Estimated by a model fitted to DFT

Formula, Space group, Case, Theory, Remark, Result
zinc-blende GaAs, F-43m, Sn on Ga's site next to interstitial K, ML-DFT-HSE06, shallow levels aren't counted, (2+/0) CTL above the VBM 1.25 eV
hexagonal La2O3, P-3m1, W on La's site next to interstitial Mn, ML-predicted DFT-HSE06, -, pair binding energy for W_La^{×} + Mn_i′ → (W_La-Mn_i)′ (positive means attraction) 1.55 eV
monoclinic HfO2, "P2_1/c, monoclinic", niobium at the hafnium position neighboring an interstitial fluorine atom (Nb_Hf–F_i), ML-DFT-HSE06, shallow levels aren't counted, (-/2-) CTL above the VBM 4.68 eV
zinc-blende GaSb, -, titanium at the gallium position neighboring tungsten at the gallium position (Ti_Ga–W_Ga), surrogate DFT-HSE06, -, pair binding energy for Ti_Ga^{•} + W_Ga^{•} → (Ti_Ga-W_Ga)^{••} (positive means attraction) -0.12 eV
GaP, F-43m, "Sb migration by the interstitial mechanism, zinc-blende, charge +3", estimated DFT-r2SCAN, -, migration barrier 1.66 eV
monoclinic ZrO2, P21/c, Ga on Zr's site next to a vacancy of Zr, ML-DFT-HSE06, shallow levels aren't counted, (3-/5-) CTL above the VBM 2.34 eV
zinc-blende ZnTe, -, arsenic at the zinc position neighboring an interstitial nickel atom (As_Zn–Ni_i), estimated DFT-HSE06, -, pair binding energy for As_Zn^{•} + Ni_i^{•} → (As_Zn-Ni_i)^{••} (positive means attraction) -0.09 eV
HfZrO4, "Pc, monoclinic", "germanium at the hafnium position neighboring an interstitial hydrogen atom (Ge_Hf–H_i), alloy in an ordered configuration", surrogate DFT-HSE06, shallow levels aren't counted, (+/-) CTL above the VBM 3.71 eV
alpha-Al2O3, -, beryllium at the aluminum position neighboring silicon at the aluminum position (Be_Al–Si_Al), ML-DFT-HSE06, -, pair binding energy for Be_Al^{•} + Si_Al^{•} → (Be_Al-Si_Al)^{••} (positive means attraction) -0.08 eV
Si2N2O, Cmc21, Al on Si's site next to Mn on Si's site, surrogate DFT-HSE06, shallow levels aren't counted, (+/0) CTL above the VBM 0.18 eV
HfSiO4, I41/amd, B on Si's site next to interstitial Cu, surrogate DFT-HSE06, shallow levels aren't counted, (+/0) CTL above the VBM 3.09 eV
TiO2, P42/mnm, "Fe migration by the interstitial mechanism, rutile, charge 0", ML-DFT-r2SCAN, -, migration barrier 0.7 eV
bixbyite In2O3, "Ia-3, cubic", chlorine at the oxygen position neighboring tungsten at the indium position (Cl_O–W_In), estimated DFT-HSE06, -, pair binding energy for neutral defects (positive means attraction) -0.73 eV
wurtzite ZnO, P63mc, interstitial Cu next to interstitial Fe, estimated DFT-HSE06, shallow levels aren't counted, (3+/2+) CTL above the VBM 0.8 eV
4H-SiC, -, arsenic at the silicon position neighboring bismuth at the carbon position (As_Si–Bi_C), estimated DFT-HSE06, -, pair binding energy for neutral defects (positive means attraction) 1.55 eV
InGaZnO4, P2/m, "P on Ga's site next to interstitial Be, an ordered alloy", estimated DFT-HSE06, -, pair binding energy for neutral defects (positive means attraction) 0.72 eV
beta-Si3N4, P63/m, O on N's site next to interstitial Be, estimated DFT-HSE06, shallow levels aren't counted, (-/3-) CTL above the VBM 5.19 eV
C, Fd-3m, Al on C's site next to Ru on C's site, ML-DFT-HSE06, shallow levels aren't counted, (0/-) CTL above the VBM 4.29 eV
diamond cubic Si, Fd-3m, Pd on Si's site next to Se on Si's site, estimated DFT-HSE06, shallow levels aren't counted, (2+/+) CTL above the VBM 0.26 eV
quartz (SiO2), "P3_221, trigonal", potassium at the silicon position neighboring an interstitial sodium atom (K_Si–Na_i), ML-DFT-HSE06, -, pair binding energy for neutral defects (positive means attraction) 7.69 eV
zinc-blende AlAs, F-43m, La on Al's site next to Ti on Al's site, ML-predicted DFT-HSE06, -, pair binding energy for La_Al^{×} + Ti_Al^{•} → (La_Al-Ti_Al)^{•} (positive means attraction) 0.17 eV
cubic BAs, F-43m, Na on B's site next to a vacancy of As, estimated DFT-HSE06, -, pair binding energy for Na_B′′ + V_As^{×} → (Na_B-V_As)′′ (positive means attraction) 2.64 eV
Cu2O, Pn-3m, "Zr migration by the interstitial mechanism, cuprite, charge +4", ML-predicted DFT-r2SCAN, -, migration barrier 1.22 eV
BN, F-43m, Mg on B's site next to interstitial Mn, ML-predicted DFT-HSE06, -, pair binding energy for Mg_B′ + Mn_i^{•} → (Mg_B-Mn_i)^{×} (positive means attraction) 1.54 eV